Learned estimates of DFT results for materials that may not exist (not calculations).

compound & space group & case & functional & remark & result \\
\hline
NiPtCu & Imm2 & - & ML-DFT-r2SCAN & - & ω_p 5.61 eV \\
glassy Zn18.5Ga12.1Al9.5Zr3O56.9 & - & - & ML-r2SCAN+rVV10 & a learned potential made the glass & Young's modulus 106 GPa \\
Sr6ScAl(BO3)6 & R-3 & substitutional Pt on the B site (PtB) & ML-r2SCAN with HSE06 band edges & further charges may be stable & trap level E_t − E_v (+/0) 2.70 eV \\
P-62m CaP(10-10) on P-3m1 CaMg2N2(0001) & - & - & ML-r2SCAN+rVV10 with HSE06 band edges & - & VBO (CaP − CaMg2N2) 0.87 eV \\
film of face-centered cubic Au (111) on tetragonal LaOBr (001) & - & - & ML-r2SCAN+rVV10 with HSE06 band edges & this method failed a lab check & n-SBH 2.00 eV \\
TmAgSn & P-62m & (20-21) surface & ML-DFT-r2SCAN & - & γ_surf 1.16 J/m^2 \\
Rb4BiF & Cmcm & - & ML-r2SCAN+rVV10 & - & estimated bandgap 0.33 eV \\
RhZr2Te4 & C2/m & Rh diffusing interstitially, path: the easiest & ML-r2SCAN on a learned potential's paths & - & barrier height for migration 0.85 eV \\
CaBi3Mo4F27 & P-1 & - & ML-r2SCAN and HSE06 & - & ion-clamped dielectric constant 2.55 \\
Pr6GeP4 & Cmcm & - & ML-r2SCAN+rVV10 & - & ΔH_f -1.51 eV per atom \\
SiC (100) [F-43m] covered by rhombohedral LiCoO2 (10-14) & - & - & ML-r2SCAN+rVV10 & this method failed a lab check & separation work 3.04 J/m^2 \\
glassy Si31.9Mg3.8Y1.9O46.9N15.6 & - & - & an ML model of a learned potential & - & density 2.68 g cm⁻³ \\